Learned estimates of DFT results for possibly hypothetical materials (not calculations):

compound & symmetry & case & functional & remark & result \\
\hline
Zn3TeS2 & Cc & Li on Zn's site, in the growth that favours it most & ML-r2SCAN with HSE06 band edges & further charges may be stable & formation energy ΔE$_f$ with the Fermi level at the center of the bandgap 0.0 eV \\
stack of two NiTeSe$_4$ monolayers & - & - & ML-r2SCAN+rVV10 & this method failed a lab check & separation energy per unit area 0.38 J/m^2 \\
Ga$_3$Fe$_3$Mo$_2$O$_7$ & #187 & - & ML-DFT (r2SCAN) & - & compression modulus 148 GPa \\
AuAl & Pm-3m & (110) surface & ML-DFT (r2SCAN) & - & DFT-r2SCAN CO adsorption energy -0.5 eV \\
Mo$_4$Cr$_4$Mn$_4$Si$_{23}$ & #5 & - & ML-DFT (r2SCAN) & - & compression modulus 207 GPa \\
Ag$_2$CuReO$_4$Te & #19 & temperature: 300 & ML-DFT (r2SCAN) & - & isotopically pure average lattice thermal conductivity at 300 K (r2SCAN, BTE) 0.6 W/(m K) \\
CaSc$_4$GaO$_2$ & #176 & - & ML-DFT (r2SCAN) & - & shear modulus μ 48 GPa \\
Hf$_2$TeO$_6$ & #162 & - & ML-hybrid DFT (HSE06) & - & predicted energy gap 2.8 eV \\
Na$_2$CuMnBr$_6$ & #87 & - & ML-r2SCAN+U & - & effective mass of a hole (m*$_h$) 1.3 m0 \\
non-crystalline NiCuTe (atomic ratio Ni:Cu:Te = 76:13:11) & - & - & ML-DFT (r2SCAN) & a learned potential made the glass & dens. 8.9 g/cm³ \\
Zr$_3$Ir/3C-SiC (001) interface & - & - & ML-r2SCAN with HSE06 band edges & this method failed a lab check & barrier height Φ$_{Bn}$ 0.3 eV \\
Cu & Fm-3m & dilute Pd solute & ML-DFT (r2SCAN) & - & ΔH$_{sol}$ (elemental solute reference) -0.3 eV \\
ZrGa$_2$S & #63 & (010) face & ML-DFT (r2SCAN) & - & vacuum work function 4.2 eV \\
NbSn$_2$/c-BN (001) interface & - & - & ML-r2SCAN with HSE06 band edges & this method failed a lab check & barrier height Φ$_{Bn}$ 3.1 eV \\
NiZn$_2$Al & #123 & (100) face & ML-DFT (r2SCAN) & - & r²SCAN adsorption energy of H -0.3 eV \\
HfTi$_2$Te$_6$ & #12 & - & ML-hybrid DFT (HSE06) & - & predicted energy gap 0.0 eV \\